Estimated by a model fitted to DFT

With ML-estimated HSE, we obtain for Mo on B's site next to Sr on B's site in cubic BAs [F-43m] (remark: shallow levels aren't counted) a (1+/0) defect level above the top of the valence band of 0.94 eV.
Calculations on the complex formed by silver replacing hafnium and the hafnium vacancy in HZO [#7] (chemically ordered alloy) with surrogate HSE (remark: shallow levels aren't counted) yield a (0/1−) defect level above the top of the valence band of 0.86 eV.
Calculations on the complex formed by fluorine replacing oxygen and sodium replacing copper in cuprous oxide [#224] with estimated HSE (remark: shallow levels aren't counted) yield a (1+/0) defect level above the top of the valence band of 0.9 eV.
With surrogate HSE, we obtain for the complex formed by a substitutional tin impurity and an interstitial potassium atom in cubic diamond (carbon) a complex binding energy (positive = bound) for (Sn_C-Kᵢ)¹⁺ from Sn_C⁰ + Kᵢ¹⁺ of -0.07 eV.
With ML-estimated HSE, we obtain for the complex formed by hafnium replacing germanium and magnesium replacing germanium in α-quartz germanium dioxide [#152] (remark: shallow levels aren't counted) a (1−/2−) defect level above the top of the valence band of 3.2 eV.
With ML-HSE, we obtain for the complex formed by an interstitial hydrogen atom and an interstitial sodium atom in alpha-quartz silica a complex binding energy (positive = bound) for (Hᵢ-Naᵢ)²⁺ from Hᵢ¹⁺ + Naᵢ¹⁺ of -1.13 eV.
With estimated HSE, we obtain for the complex formed by an interstitial vanadium atom and a native zirconium interstitial in baddeleyite (zirconia) (remark: shallow levels aren't counted) a (0/1−) defect level below the bottom of the conduction band of 0.51 eV.
Calculations on migration of the palladium interstitial in zinc telluride (q=0) with surrogate HSE yield a migration barrier of 0.4 eV.
With ML-estimated HSE, we obtain for the complex formed by magnesium replacing silicon and an interstitial beryllium atom in β-silicon nitride (remark: shallow levels aren't counted) a (0/2−) defect level above the top of the valence band of 4.82 eV.
Calculations on migration of the nitrogen interstitial in hafnium oxide [#14] (monoclinic, q=+3) with ML-estimated r²SCAN yield a migration barrier of 1.94 eV.
With estimated HSE, we obtain for the complex formed by an interstitial beryllium atom and an interstitial hydrogen atom in gallium nitride a complex binding energy (positive = bound) for (Beᵢ-Hᵢ)¹⁺ from Beᵢ²⁺ + Hᵢ¹⁻ of 2.06 eV.
Calculations on As migration by the interstitial mechanism in AlN [P63mc] (wurtzite, charge +1) with estimated HSE yield a migration barrier of 1.15 eV.
Calculations on Be on Si's site next to O on Si's site in 3C-SiC [F-43m] with ML-estimated HSE (remark: shallow levels aren't counted) yield a (0/1−) defect level above the top of the valence band of 1.74 eV.
With ML-predicted HSE, we obtain for P on Ge's site next to Pd on Ge's site in diamond-cubic Ge [Fd-3m] (remark: shallow levels aren't counted) a (1+/0) defect level above the top of the valence band of 0.2 eV.
With ML-HSE, we obtain for C on O's site next to a vacancy of Y in cubic Y2O3 [Ia-3] a complex binding energy (positive = bound) for (C_O-V_Y)⁵⁺ from C_O⁶⁺ + V_Y¹⁻ of 5.54 eV.
With ML-predicted HSE, we obtain for the complex formed by gallium replacing silicon and nitrogen replacing silicon in zinc-blende GeSi (chemically ordered alloy) a complex binding energy (positive = bound) for (Ga_Si-N_Si)⁰ from Ga_Si¹⁻ + N_Si¹⁺ of 0.47 eV.